Output of a DFT surrogate for materials that may not exist (not calculations)

ML-r2SCAN+rVV10 run on V2NbTe3 in P21/m finished: spin polarization at the Fermi level = 12 %
ML-r²SCAN run on ScRuAgTl in F-43m finished: spin polarization at the Fermi level = 0 %
ML-r²SCAN run on TiCrRu6B4 in Pmmm finished: spin polarization at the Fermi level = 20 %
ML-r²SCAN run on intermetallic Al3CoNi2 in Cmmm, orthorhombic finished: spin polarization at the Fermi level = 7 %
ML-r²SCAN run on Mn3ScN4 (manganese scandium nitride) in Pm-3m, cubic finished: spin polarization at the Fermi level = 22 %
ML-r²SCAN run on SmNi2B2 in C2/c (remark: 4f moments left out) finished: spin polarization at the Fermi level = 7 %
ML-r2SCAN+U run on Sr4Ca3FeO12 (strontium calcium iron oxide) in Im-3m, cubic finished: spin polarization at the Fermi level = -69 %
ML-r²SCAN run on FePd3O8 (iron palladium oxide) in P6_3mc, hexagonal finished: spin polarization at the Fermi level = 91 %
ML-r²SCAN run on Ce3Eu3Mg8InSn in Cm, monoclinic finished: spin polarization at the Fermi level = 37 %
ML-r²SCAN run on ZrCrN (zirconium chromium nitride) in Fm-3m, cubic finished: spin polarization at the Fermi level = -5 %
ML-r²SCAN run on intermetallic Ga3VFe2 in P4/mmm, tetragonal finished: spin polarization at the Fermi level = -10 %
ML-r2SCAN+rVV10 run on Cu2TaTe4 in P-42m finished: spin polarization at the Fermi level = 1 %